La3Ta7Te15PN3O5 (space group P-1) by ML-HSE06, on the structure from HSEsol => HSE06 electronic dielectric constant 10
BaLi2CaNb2O8 (space group P-4m2) by ML-r²SCAN => optical dielectric constant 4.0
NiMo2O6 (space group C2/m) by ML-HSE => optical dielectric constant 6.0
Ba2Sr(OH)6 (space group P21/c) by ML-HSE06, on the structure from r2SCAN+U => optical dielectric constant 2.9
LaCo3O6 (space group C2/m) by ML-HSE => optical dielectric constant 4.9
CuInGeSe4 (space group I-4) by ML-r²SCAN => electronic part of the relative permittivity at the r²SCAN level 9
C7H10N2O (space group Pca21) by ML-HSE => optical dielectric constant 2.6
lanthanum gallate (LaGaO3) (space group R-3c) by ML-HSE => optical dielectric constant 4.3
K2Pt(NO2)3Cl3 (space group P21/m) by ML-B3LYP => optical dielectric constant 2.7
MgInAlTe3Se (space group P1) by ML-r2SCAN and r2SCAN+rVV10 => optical dielectric constant 6.7
RbNbSe2 (space group Fddd) by ML-r2SCAN+rVV10 and HSE06 => optical dielectric constant 9
Be3ScPSe3 (space group Pmc21) by ML-r²SCAN => electronic part of the relative permittivity at the r²SCAN level 6.9
YbTmO3 (space group C2) by ML-r²SCAN => optical dielectric constant 4.1
Bi6FeP2O14F2 (space group C2/c) by ML-r2SCAN+U and HSE06 => optical dielectric constant 4.3
cesium tellurate (Cs2TeO4) (space group Pnma) by ML-r²SCAN => optical dielectric constant 2.6
Cs4Bi2CaCl12 (space group R-3m) by ML-HSE => optical dielectric constant 3.0
Ba5Ta16Br6O46 (space group P1) by ML-HSE => optical dielectric constant 4.2
NdCd3AgSCl9 (space group P-1) by ML-HSE => optical dielectric constant 3.8
Sr2CaSi9Hg3O24 (space group C2) by ML-r²SCAN => optical dielectric constant 3.1
Li2CaTa2O7 (space group Cmcm) by ML-HSE => optical dielectric constant 4.0
calcium tetrafluoroborate (Ca(BF4)2) (space group I41/acd) by ML-r²SCAN => optical dielectric constant 1.9
tantalum pentoxide (Ta2O5) (space group C2/c) by ML-HSE06+D3 => optical dielectric constant 4.7
SnBiS3F11 (space group Immm) by ML-r2SCAN and r2SCAN+rVV10 => optical dielectric constant 2.6
scandium phosphide (ScP) (space group I213) by ML-HSE => optical dielectric constant 14
BiSnF5 (space group P41212) by ML-r2SCAN+rVV10 and HSE06 => optical dielectric constant 3.1
calcium orthostannate (Ca2SnO4) (space group Cmmm) by ML-HSE => optical dielectric constant 3.3
SrSn4Te5 (space group I4) by ML-r²SCAN => electronic part of the relative permittivity at the r²SCAN level 26
BiLaO3 (space group Pmc21) by ML-HSE => optical dielectric constant 4.5
cesium tetratitanate (Cs2Ti4O9) (space group C2/m) by ML-r²SCAN => optical dielectric constant 4.0
ZrSn(AsO4)2 (space group R32) by ML-HSE => optical dielectric constant 3.6
sodium arsenide (Na3As) (space group P63/mmc) by ML-r²SCAN => optical dielectric constant 7.0
K4ScVF12 (space group P63/mmc) by ML-r2SCAN+U and HSE06 => optical dielectric constant 2.1